| compound | symmetry | functional | result |
|---|---|---|---|
| As₂Bi | I4/mmm, #139 | ML-r2SCAN+rVV10 | mean linear thermal expansion at 300 K 16.1 ppm/K |
| Rb3Lu(PO4)2 | P-3m1 | ML-r2SCAN, quasi-harmonic to first order | mean linear thermal expansion at 300 K by r2SCAN 15.3 10⁻⁶/K |